Machine-learning estimates, not calculations

The Ti_Al-Y_Al complex in θ-Al2O3 was studied in ML-HSE06 (remark: shallow levels aren't counted), where its transition level for 0/-1 relative to the VBM equals 5.58 eV.